Approximate values from a learned model for materials that may not exist (not first-principles results).

[ML-r2SCAN+rVV10] ZnO-SiO2-SnO2 glass (29 mol% SiO2 and 11 mol% SnO2, balance ZnO) (remark: a learned potential made the glass): formation energy = -2.1 eV per atom